ML estimates for possibly hypothetical materials (not calculations)

formula & symmetry & method & formation energy per atom [eV/atom] \\
\hline
Ti4GeC2 & R-3m, No. 166 & ML-r2SCAN meta-GGA & -0.8 \\
WZnLuRbO6 & P21, No. 4 & ML-r2SCAN meta-GGA & -2.6 \\
AuAgF6 & P312, No. 149 & ML-r2SCAN meta-GGA & -1.2 \\
Ga4AuNi & P4/mmm, No. 123 & ML-DFT (PBEsol) & -0.3 \\